formula; method; remark; result
zinc tungstate (010) (wolframite structure) covered by AgMg(110); ML-r2SCAN+rVV10; this method failed a lab check; work of separation 1.01 J/m²
largely disordered IrMg gate on a-HfO2, with 4.5 interfacial O atoms per nm²; ML-DFT-r2SCAN; "a learned potential made the glass; this method failed a lab check"; effective work function 4.24 eV